Estimated by a model fitted to DFT

At the ML-r2SCAN+rVV10 level, HfIr$_3$ (111) on a TaB$_2$ (0001) substrate shows a work of separation (WoS) of 5.8 J m⁻².
At the ML-r2SCAN+rVV10 level, P4/nmm TaMoN(001) on P4/mmm SrNb4O6(001) shows a work of separation (WoS) of 1.93 J m⁻².
According to ML-r2SCAN+rVV10, Ti$_4$O$_5$ (101) on a CaCd$_2$P$_2$ (10$\bar{1}$1) substrate (remark: this method failed a lab check: work of separation) has a work of separation (WoS) of 1.84 J m⁻².
According to ML-r2SCAN+rVV10, Pm-3m SmRh(111) on Fm-3m Rh(111) has a work of separation (WoS) of 3.84 J m⁻².
At the ML-r2SCAN+rVV10 level, ScSi (001) on a tetragonal GeO$_2$ (100) substrate (remark: this method failed a lab check: work of separation) shows a work of separation (WoS) of 1.9 J m⁻².
According to ML-r2SCAN+rVV10, YbHg (100) on a BeTe (100) substrate (remark: this method failed a lab check: work of separation) has a work of separation (WoS) of 1.79 J m⁻².
According to ML-r2SCAN+rVV10, ScPt$_3$ (100) on a NiSb (10$\bar{1}$1) substrate has a work of separation (WoS) of 3.34 J m⁻².
At the ML-r2SCAN+rVV10 level, P-6m2 GaSe(0001) on F-43m BAs(110) shows a work of separation (WoS) of 0.28 J m⁻².